Estimates, from a fitted model

Columns: ML-estimated Debye temperature [kelvin]; ML-estimated ΔH_f [eV/atom]
Zn3Ga2Si6O18 570 -2.73
P6_3/mmc MoNiAs2 370 -0.35
As2O7Si 540 -1.87
BaSrSi 200 -0.43
ZrGePd2 230 -0.83
Y4InSbS9 290 -1.72
YGePt 280 -1.16
KFeAs 240 -0.40